Surrogate-model predictions

ZB GaAs, F–Sn defect pair (FAs–SnGa)
functional: ML-HSE06
association energy (F_As[2+] + Sn_Ga[1+] → (F_As-Sn_Ga)[3+], positive = bound): -0.6 eV

monoclinic ordered Hf0.5Zr0.5O2 (Pc), Li–N defect pair (LiHf–NO), ordered alloy
functional: estimated HSE06
association energy (EF at the CBM, positive = bound): -0.8 eV

orthorhombic Si2N2O (Cmc21), Mn–O defect pair (MnSi–OSi)
functional: ML-estimated HSE06
association energy (Mn_Si[1-] + O_Si[0] → (Mn_Si-O_Si)[1-], positive = bound): 1.16 eV

monoclinic Ga2O3, As–Hf defect pair (AsO–HfGa)
functional: surrogate HSE06
association energy (EF at the CBM, positive = bound): 0.21 eV

hexagonal La2O3 (P-3m1), Hf on La's site next to interstitial Mn
functional: ML-estimated HSE06
association energy (Hf_La[1+] + Mn_i[0] → (Hf_La-Mn_i)[1+], positive = bound): 0.5 eV

theta-Al2O3, Si–Li defect pair (Si_Al–Li_i)
functional: estimated HSE06
association energy (Si_Al[1+] + Li_i[1+] → (Si_Al-Li_i)[2+], positive = bound): -0.48 eV

2H-WS2, Ca–vacancy defect pair (CaW–VW)
functional: ML-HSE06
association energy (Ca_W[2-] + V_W[1-] → (Ca_W-V_W)[3-], positive = bound): 0.69 eV

sphalerite (ZnS), C–Li defect pair (C_Zn–Li_i)
functional: surrogate HSE06
association energy (neutral defects, positive = bound): 1.94 eV

antiferrodistortive SrTiO3, Zr–Mn defect pair (Zr_Sr–Mn_i)
functional: surrogate HSE06
association energy (Zr_Sr[2+] + Mn_i[2+] → (Zr_Sr-Mn_i)[4+], positive = bound): 0.26 eV

α-Ge, As–Cr defect pair (AsGe–CrGe)
functional: ML-predicted HSE06
association energy (As_Ge[1+] + Cr_Ge[0] → (As_Ge-Cr_Ge)[1+], positive = bound): 0.26 eV

rutile TiO2, Mg–Mn defect pair (MgTi–MnTi)
functional: ML-predicted HSE06
association energy (Mg_Ti[2-] + Mn_Ti[2+] → (Mg_Ti-Mn_Ti)[0], positive = bound): 0.35 eV

diamond cubic Si (Fd-3m), Ag on Si's site next to As on Si's site
functional: ML-HSE06
association energy (Ag_Si[1-] + As_Si[1+] → (Ag_Si-As_Si)[0], positive = bound): 1.06 eV